Estimates, from a fitted model

# ML-estimated Debye temperature [K]
Ni<sub>2</sub>MnSr<sub>2</sub>P<sub>2</sub>O<sub>2</sub>: 305
rhombohedral W<sub>4</sub>O<sub>9</sub> (R-3, rhombohedral): 419
W<sub>6</sub>Ir<sub>6</sub>N: 354
Ti<sub>3</sub>Al<sub>0.3</sub>Ga<sub>0.7</sub>: 445
TiMnSi2: 626
Pd<sub>8</sub>Co<sub>5</sub>TaY: 317
VTiTaRu: 341
Fe<sub>4</sub>BaGe<sub>12</sub>: 352